Surrogate-model predictions

According to estimated r2SCAN+rVV10, MnAs(10-10) deposited on BaHBr(001) (remark: this method failed a lab check: work of separation) has an interface separation energy of 0.23 J/m^2.

At the estimated r2SCAN+rVV10 level, B13C2(0001) deposited on AuBr(001) (remark: this method failed a lab check: work of separation) shows an interface separation energy of 0.49 J/m^2.